# Properties predicted by machine learning for real and hypothetical materials

According to ML-HSE06, the (221) surface of Cd2AlO2N (Cmc21) (from the bulk band edges) has a VBM depth below vacuum of 6.26 eV.

At the ML-r²SCAN+rVV10 level, amorphous tantalum tungsten oxide (W/(Ta+W) = 0.37) (remark: a learned potential made the glass) shows a density ρ of 6.52 g/cc.